Formula	Method	Remark	Rigid work of separation [J m-2]
ZrO2 covered by crystalline YTaN2, with 4.5 O/nm² at the interface	ML-DFT-r2SCAN	a learned potential made the glass	4.82
Al2O3 covered by largely disordered Cd, with 7 O/nm² at the interface	ML-DFT-r2SCAN	a learned potential made the glass	2.98